Estimated by a model fitted to DFT

Q: What does ML-r²SCAN+rVV10 give for fcc copper(110) covered by cubic iron rhodium (100)?
A: The work of separation per unit area is 3.5 J m⁻².

Q: What does ML-r²SCAN+rVV10 give for hexagonal palladium silicide (10-10) covered by monoclinic Nb2Se3(10-1)?
A: The work of separation per unit area is 1.1 J m⁻².